| compound | symmetry | theory | result |
|---|---|---|---|
| Zn2TaV3O8 | R-3 | ML-r2SCAN+U shifted to the HSE06 gap | maximum theoretical PV efficiency for a 0.5-micrometer-thick absorber (direct absorption only) 20.8 % |
| Sr2Pd4Ge3Ga | P-4m2 | ML-r²SCAN | elastic modulus c<sub>12</sub> 49 GPa |